Estimates from a network trained on simulations for real and hypothetical materials (not simulated directly):

P-1 Ca2V2O7(101)/I-42d SiO2(110) heterojunction; ML-r2SCAN+rVV10 with HSE06 band edges; ΔEv (Ca2V2O7 relative to SiO2) 1.17 eV
P-3m1 SrMg2As2(10-11)/F-43m GaAs(100) heterojunction, lattice match 4; ML-r2SCAN+rVV10 with HSE06 band edges; ΔEv (SrMg2As2 relative to GaAs) -0.50 eV
P4_2/mnm TiO2(100)/I-42d SiO2(110) heterojunction; ML-r2SCAN+rVV10 with HSE06 band edges; ΔEv (TiO2 relative to SiO2) 1.36 eV
Pnnm FeSe2(101)/Fd-3m Ge(100) heterojunction; ML-r2SCAN+rVV10 with HSE06 band edges; ΔEv (FeSe2 relative to Ge) -0.76 eV
Fm-3m LiH(100)/R-3m GaGeTe(0001) heterojunction; ML-r2SCAN+rVV10 with HSE06 band edges; ΔEv (LiH relative to GaGeTe) -0.49 eV
P-4m2 InGaP2(112) [zincblende (110)]/Fd-3m CoAl2O4(100) heterojunction; ML-r2SCAN+rVV10 with HSE06 band edges; ΔEv (InGaP2 relative to CoAl2O4) 1.61 eV
R3m BaTiO3(11-20)/Pn-3m Cu2O(110) heterojunction; ML-r2SCAN+rVV10 with HSE06 band edges; ΔEv (BaTiO3 relative to Cu2O) -2.50 eV
Fd-3m CoAl2O4(110)/I4mm Pb2ZrTiO6(110) [perovskite (100)] heterojunction, lattice match 3; ML-r2SCAN+rVV10 with HSE06 band edges; ΔEv (CoAl2O4 relative to Pb2ZrTiO6) 0.18 eV
Pnma ThS2(100) on P42/mnm MgF2(110); ML-r2SCAN+rVV10 with HSE06 band edges; ΔEv (ThS2 relative to MgF2) 4.88 eV
F-43m InP(111)A/C2/m As2Te3(001) heterojunction; ML-r2SCAN+rVV10 with HSE06 band edges; ΔEv (InP relative to As2Te3) -0.30 eV
F-43m InSb(110) on I4/mmm Ba2ZnN2(110); ML-r2SCAN+rVV10 with HSE06 band edges; ΔEv (InSb relative to Ba2ZnN2) 0.83 eV
Fm-3m NaBr(100)/P-4m2 CdZnTe2(001) [zincblende (100)] heterojunction; ML-r2SCAN+rVV10 with HSE06 band edges; ΔEv (NaBr relative to CdZnTe2) -2.57 eV
P2_1/c CaTiSiO5(100)/Imm2 SrSi6N8(010) heterojunction; ML-r2SCAN+rVV10 with HSE06 band edges; ΔEv (CaTiSiO5 relative to SrSi6N8) -2.43 eV
P-3m1 MgI2(0001)/P6_3mc AlN(11-20) heterojunction; ML-r2SCAN+rVV10 with HSE06 band edges; ΔEv (MgI2 relative to AlN) -0.19 eV
F-43m SiC(111)B/Pmc2_1 AlInN2(010) [wurtzite (10-10)] heterojunction, lattice match 3; ML-r2SCAN+rVV10 with HSE06 band edges; ΔEv (SiC relative to AlInN2) 0.76 eV
Pnma BaI2(001)/I-42d CuInS2(110) heterojunction; ML-r2SCAN+rVV10 with HSE06 band edges; ΔEv (BaI2 relative to CuInS2) -1.05 eV
Fm-3m LiCl(100) on Fm-3m BaO(100); ML-r2SCAN+rVV10 with HSE06 band edges; ΔEv (LiCl relative to BaO) -2.11 eV
I-42d CuGaS2(110) on P4/nmm Bi2OS2(001); ML-r2SCAN+rVV10 with HSE06 band edges; ΔEv (CuGaS2 relative to Bi2OS2) 0.33 eV
Fm-3m RbH(100) on F-43m GaAs(100), fit 2; ML-r2SCAN+rVV10 with HSE06 band edges; ΔEv (RbH relative to GaAs) -1.88 eV
P63mc ZnO(11-20) on Pnma GeSe(001); ML-r2SCAN+rVV10 with HSE06 band edges; ΔEv (ZnO relative to GeSe) -1.93 eV
Cmme Pb2OClF(111) on F-43m SiGe(110); ML-r2SCAN+rVV10 with HSE06 band edges; ΔEv (Pb2OClF relative to SiGe) -2.40 eV
P-421m BaTe3(100) on F-43m GaAs(111)B, fit 2; ML-r2SCAN+rVV10 with HSE06 band edges; ΔEv (BaTe3 relative to GaAs) -0.41 eV
Fm-3m PbSe(111)/I-42d CuGaSe2(110) heterojunction; ML-r2SCAN+rVV10 with HSE06 band edges; ΔEv (PbSe relative to CuGaSe2) 0.79 eV
Fm-3m NaCl(110) on F-43m AlSb(110); ML-r2SCAN+rVV10 with HSE06 band edges; ΔEv (NaCl relative to AlSb) -4.66 eV
Cmcm SnSe(010) on P21/c TaON(11-1); ML-r2SCAN+rVV10 with HSE06 band edges; ΔEv (SnSe relative to TaON) 2.65 eV
Fm-3m BaS(100) on P63mc ZnS(10-10) [4H polytype]; ML-r2SCAN+rVV10 with HSE06 band edges; ΔEv (BaS relative to ZnS) -0.03 eV
Pmn21 Te2SO7(010) on P63mc CdS(10-10); ML-r2SCAN+rVV10 with HSE06 band edges; ΔEv (Te2SO7 relative to CdS) -2.96 eV
P21/c La2SiO5(10-1) on F-43m BP(100); ML-r2SCAN+rVV10 with HSE06 band edges; ΔEv (La2SiO5 relative to BP) -2.87 eV
P2_1/c Ba2TiO4(001)/P6_3mc InN(0001)A heterojunction; ML-r2SCAN+rVV10 with HSE06 band edges; ΔEv (Ba2TiO4 relative to InN) -1.56 eV
Pnma SnS(100)/Cmcm InPO4(010) heterojunction; ML-r2SCAN+rVV10 with HSE06 band edges; ΔEv (SnS relative to InPO4) 3.66 eV
Pm-3m Na3OCl(110) on R-3c Ga2O3(01-12), fit 2; ML-r2SCAN+rVV10 with HSE06 band edges; ΔEv (Na3OCl relative to Ga2O3) 2.08 eV
Fm-3m PbSe(100)/Fm-3m GeTe(100) heterojunction; ML-r2SCAN+rVV10 with HSE06 band edges; ΔEv (PbSe relative to GeTe) -0.57 eV